Machine-learning estimates for known or invented materials (not first-principles results):

C13H12ClNO (space group P21), at 300 K by ML-r2SCAN meta-GGA -> phonon frequency below which 90% of the heat is carried 116 cm^-1
BaLaLiTe3 (space group Cmcm), at 300 K by ML-r²SCAN+rVV10 -> phonon frequency below which 90% of the heat is carried 89 cm^-1
CoFeWO₆ (space group P4₂nm, #102), T/K = 300 by ML-r²SCAN+U -> phonon frequency below which 90% of the heat is carried 198 cm^-1
Ra2CuTeO6 (space group I4/m), at 300 K by ML-r2SCAN meta-GGA -> phonon frequency below which 90% of the heat is carried 213 cm^-1